Machine-learning estimates, not calculations

We ran ML-estimated r2SCAN+rVV10 on the ErMg(100)/NiSi$_{2}$(110) interface and found that its ideal work of separation is 3.23 J/m^2.